crystal  symmetry  method  remark  result
Si<sub>2</sub>Te<sub>9</sub>Pb<sub>3</sub>Se<sub>6</sub>  Fm-3m, No. 225  ML-r²SCAN+rVV10  -  bulk modulus B<sub>0</sub> 28 GPa
Pd<sub>3</sub>Y<sub>2</sub>S<sub>6</sub>  C2/m, No. 12  ML-HSE06 with spin-orbit coupling  -  estimated bandgap energy 1.3 eV
Mg<sub>3</sub>Ta<sub>8</sub>Al<sub>27</sub>Ge<sub>8</sub>  P4/mmm, No. 123  ML-r2SCAN meta-GGA  -  estimated bandgap energy 0.0 eV
largely disordered Cu<sub>3</sub>Zr deposited on a-Al<sub>2</sub>O<sub>3</sub>, with 4.5 O/nm² at the interface  -  ML-r2SCAN meta-GGA  a learned potential made the glass  work per unit area to separate the interface without relaxation 3.3 J/m2